ML estimates (not first-principles results).

EuZn2Cd3Cl12 (R-3m, no. 166) by ML-r2SCAN+rVV10 → mh 34 m₀
YZn5In4 (P4/mmm, no. 123) by ML-r2SCAN → modulus of elasticity in shear 20.9 GPa
Ra6LaGdTe5O20 (I4mm, no. 107) by ML-r2SCAN → ε∞ 4.55
Sc3SbO3 (C2/m, no. 12), N_O defect by ML-HSE06 (remark: further charges may be stable) → (-/0) charge transition level above the VBM 0.00 eV